Please note that all values here are machine-learned estimates of the indicated method's results, not actual calculations or measurements. Some random noise has been added.

The estimated DFT-r2SCAN best-site segregation energy for Be occupying one Si site at the boundary between SiGe(110) and a film of V (remark: an idealized interface) is -1.11 eV.
Checked the estimated DFT-r2SCAN interfacial dopant segregation energy for ZrSi on Si(110) with Sb on the Si sublattice at the interface (remark: an idealized interface) and got -0.53 eV.
In the case of a single Cu interstitial at the plane of contact between Ta (bcc) and Ge(100) (remark: an idealized interface), the best-site segregation energy (interface minus semiconductor interior) from estimated DFT-r2SCAN is -1.6 eV.
Property: segregation energy; system: Ga substituting for Si at the interface that Si3Ge(001) forms with a-Ga2O3 (remark: an idealized interface; a learned potential made the glass); estimated DFT-r2SCAN value: 0.07 eV.
[estimated DFT-r2SCAN] The interfacial segregation energy for substitutional Te sitting between the Ta2Co film and the Si(100) surface (remark: an idealized interface) is -1.5 eV.
With exchange and correlation described by estimated DFT-r2SCAN, the segregation energy (minimum dopant energy over interface sites minus its energy within the semiconductor) for the TiIr/Si(100) heterointerface hosting an interstitial Ta atom (remark: an idealized interface) is about -2.2 eV.
With exchange and correlation described by estimated DFT-r2SCAN, the interfacial segregation energy (energy at the preferred interface site, taking the semiconductor interior as zero) for a substitutional Be atom at the interface that Si(110) forms with Cd (remark: an idealized interface) is -0.7 eV.
The estimated DFT-r2SCAN data give the dopant segregation energy for an extra S atom between lattice sites at the plane of contact between a-TaYO4 and Si(100) (remark: an idealized interface; a learned potential made the glass) as -3.5 eV.
Density functional theory with estimated DFT-r2SCAN puts the bulk-to-interface transfer energy (dopant energy at the best interface site minus that in the semiconductor) for a single Cl interstitial at the interface between a-In0.9P0.1O1.6 and Si(100) (remark: an idealized interface; a learned potential made the glass) at about -5.2 eV.
For a system consisting of the Au (fcc)/Ge(111) heterointerface hosting one N atom in an interstitial position (remark: an idealized interface), the estimated DFT-r2SCAN solute segregation energy (energy with the dopant at its preferred interface site less that with it in the semiconductor) is -0.6 eV.
Estimated DFT-r2SCAN dopant segregation energy (best interface site relative to the semiconductor interior, negative if the interface is preferred) for substitutional As at an interface site in the Ni2Ge (Co2Si type)/Si(110) stack (remark: an idealized interface): about -0.5 eV.
The estimated DFT-r2SCAN result for the dopant segregation energy of an interstitial Mo atom at the interface that Si(110) forms with Sr (fcc) (remark: an idealized interface) is -1.0 eV.
The predicted bulk-to-interface transfer energy (dopant energy at the best interface site minus that in the semiconductor) for a substitutional Se atom at the plane of contact between Nb and SiGe(110) (remark: an idealized interface), using estimated DFT-r2SCAN, is about -2.2 eV.
The dopant segregation energy (positive if the dopant prefers the semiconductor interior to every interface site) that estimated DFT-r2SCAN assigns to substitutional Te at the buried interface of ScRu-covered Si(111) (remark: an idealized interface) is -1.4 eV.
For a single Ga atom replacing Ge at the Ge(100) face beneath a layer of a-Lu0.8Nb0.2O1.7 (remark: an idealized interface; a learned potential made the glass), the bulk-to-interface transfer energy (dopant energy at the best interface site minus that in the semiconductor) expected from estimated DFT-r2SCAN is about -0.1 eV.
As for the Ti3Pd5/Si(110) interface with a substitutional P atom (remark: an idealized interface), the segregation energy (final minus initial energy as the dopant leaves the semiconductor interior for the best interface site) with estimated DFT-r2SCAN comes out at -0.8 eV.
The best-site segregation energy for the H_i defect at the interface between Mo (bcc) and Si(100) (remark: an idealized interface), according to estimated DFT-r2SCAN, is -0.7 eV.
